Machine-learning estimates, not calculations

β-Si3N4 in P63/m, Ga replacing a Si atom next to interstitial O by surrogate HSE06 -> neutral complex dissociation energy 0.49 eV
α-quartz SiO2, C on O's site next to interstitial O by ML-estimated HSE06 -> pair binding energy for a Fermi level at the conduction band's bottom -2.24 eV
Si in Fd-3m, interstitial Ni diffusion, diamond-cubic, charge +2 by surrogate HSE06 -> migration barrier 0.62 eV
rhombohedral LaAlO3 in R-3c, O_La-Sn_Al complex by surrogate HSE06 -> binding energy (positive if they attract) (O_La(+1) + Sn_Al(+1) → O_La–Sn_Al(+2)) 0.31 eV
C-type Sc2O3, Ba on the Sc site paired with Li replacing a Sc atom by ML-estimated HSE06 -> fixed-charge binding energy for Ba_Sc(-1) + Li_Sc(-1) → Ba_Sc–Li_Sc(-2) 0.89 eV
4H-SiC, complex of one N atom in place of a host C atom and one Cu atom in an interstitial position at nearest-neighbour separation by ML-estimated HSE06 (remark: shallow levels aren't counted) -> location of ε(+2/0) above the valence band edge 1.9 eV
Si2N2O in Cmc21, nearest-neighbor pair of chlorine at a nitrogen site and a carbon atom occupying an oxygen site by estimated HSE06 -> binding energy (positive if they attract) (C_O(-2) + Cl_N(0) → C_O–Cl_N(-2)) 0.96 eV
bulk hexagonal BN, Ge on B's site next to interstitial Cu by surrogate HSE06 -> binding energy associated with Ge_B(-1) + Cu_i(0) → Ge_B–Cu_i(-1) 1.31 eV